Machine-learning estimates, not calculations

estimated r2SCAN+rVV10 run on Fm-3m Co2MnSi(111) on P2/c ZnWO4(110) (remark: this method failed a lab check: work of separation) finished: separation work = 2.22 J m-2
estimated r2SCAN+rVV10 run on Nb2GaC (0001)/K2S (111) junction (remark: this method failed a lab check: work of separation) finished: separation work = 0.84 J m-2
estimated r2SCAN+rVV10 run on R-3m Ti5Al2C3(0001) on R-3m MgCN2(01-12) (remark: this method failed a lab check: work of separation) finished: separation work = 1.68 J m-2
estimated r2SCAN+rVV10 run on Fm-3m YN(100) on P42/mnm ZnSb2O6(100) finished: separation work = 1.68 J m-2
estimated r2SCAN+rVV10 run on RhTe (10-10)/NiGe (001) junction finished: separation work = 1.59 J m-2
estimated r2SCAN+rVV10 run on P4/mbm Hf3Si2(100) on Pm-3m YZn(111) finished: separation work = 3.06 J m-2
estimated r2SCAN+rVV10 run on MoB2 (01-12)/hexagonal CdSe (11-20) junction (remark: this method failed a lab check: work of separation) finished: separation work = 1.4 J m-2
estimated r2SCAN+rVV10 run on CuAu (110)/Pt2Ge3 (001) junction finished: separation work = 2.32 J m-2
estimated r2SCAN+rVV10 run on CoSn2 (110)/PdSb2 (100) junction finished: separation work = 1.59 J m-2
estimated r2SCAN+rVV10 run on Pm-3m BaNbO3(110) on I-4 ZnGa2Te4(100) (remark: this method failed a lab check: work of separation) finished: separation work = 0.87 J m-2
estimated r2SCAN+rVV10 run on Ce (001) on top of litharge-type SnO (001) (remark: this method failed a lab check: a work of adhesion's change between two substrates) finished: ideal work of separation (W_sep) = 0.92 J m-2
estimated r2SCAN+rVV10 run on P-6m2 WC(10-10) on Cmcm NbB(111) finished: separation work = 4.89 J m-2